Estimates, from a fitted model

ML-estimated refractive index
Sr3Fe2Ge3O12 = 1.89
TeI2 (P-3m1) = 3.54
K7BaY2Fe15O30 (R32) = 2.08
Pb0.33Ba0.4869Mg0.0541Sr0.129F2 = 1.63
MoSe1.92O0.08 = 4.11
cerium indium oxide CeInO3 = 2.12
CaCl0.99Br0.01F = 1.65
AlZnBiO4 = 2.06
AgPC = 2.44
RbCl0.3F0.7 = 1.46
sodium yttrium titanium oxide NaYTiO4 (Imma) = 2.01
LiLaSe2 = 2.57
BeFeSiO4(OH) = 1.86
Cs2Cd2GeBr10 = 1.79
Sb2TeSI2 = 3.62
Mg7VGe2N9 = 2.25
potassium zinc indium fluoride KZnInF6 (Fd-3m) = 1.41
Sr5Au7N3O11 = 2.28
CsIBr2 = 1.84
sodium zinc chloride NaZnCl3 = 1.60
Ba4Te3Se = 2.36
cesium beryllium silver fluoride Cs2BeAgF5 = 1.45
K2Ni2(TeO4)3 = 1.80
Mg3GeO4F2 = 1.62